Formula, Space group, Case, Theory, Remark, Result
SnMg4Ga2, P42/mnm, -, ML-r2SCAN, -, Fermi-level density of states 0.370 per eV per atom
monoclinic K8RbLi3Si10Sn2, Cc, -, ML-r2SCAN, -, total magnetic moment per atom 0.000 μB/atom
La2O3, Ia-3, "interstitial O, in the growth that favours it most", ML-r2SCAN with HSE06 band edges, further charges may be stable, E_form at the VBM (q = +2) 0.98 eV
trigonal Ho2AgIn3, P3m1, -, ML-r2SCAN, -, Debye temperature θD 252 K
Ca8C4S, F-43m, -, ML-r2SCAN, -, phonon free energy at 100 K 46.2 meV/atom
Ti2IrO6, P42/mnm, -, ML-r2SCAN+U, -, energy offset between the first and second valence bands 0.018 eV
TbInCo4, I4mm, -, ML-r2SCAN, -, perceptual lightness L* 79.5
tetragonal Ba2AgTa3Sn4, P-4m2, -, ML-r2SCAN, -, imaginary part of the dielectric constant due to interband transitions at 5 eV 8.08